Estimates, from a fitted model

# ML-estimated band gap [eV]; ML-estimated Debye temperature [K]; ML-estimated bulk modulus [GPa]; ML-estimated melting temperature [kelvin]; ML-estimated coefficient of linear thermal expansion [ppm/K]
TcPdO3 | 0.85, 420, 180, 1600, 7.2
Mg2Dy3Sb3Te14 | 0.44, 186, 37.2, 1100, 15.2
FeLu2MnO6 | 1.25, 420, 175, 2000, 8.7
Cd0.4Eu1.6S3 | 1.66, 248, 72, 1600, 11.3
hexagonal MgTe0.9Se0.1 (space group #186) | 3.34, 203, 40.1, 1400, 5.2
rhombohedral Na4BeP2 (space group #166) | 1.86, 333, 27.0, 1100, 26.4
C3H15B9Se0.02S0.98 (space group P-1) | 5.06, 355, 13.9, 480, 28.0
monoclinic Nd0.1Gd1.9O3 (space group #12) | 5.41, 365, 135, 2400, 11.2
Gd0.2Sc0.8SbO4 | 4.27, 530, 184, 2000, 4.8
Mg2.99Ni0.01Al2Si3O12 | 7.06, 803, 172, 1900, 7.0
Cd0.63Hg0.37Te | 0.61, 148, 40.2, 1100, 4.6
Zn0.68Ga0.32P0.7S0.3 | 2.02, 372, 75, 1500, 7.6
SrZrV2O8 | 2.91, 391, 67, 1800, 5.3
Mg2TeSe | 3.47, 224, 46.3, 1500, 4.7
Ba3.7Sr0.3CeMn3O12 | 2.41, 391, 113, 1800, 9.5
Fe0.44Co0.56Sb2O4 | 1.92, 269, 55, 1100, 10.4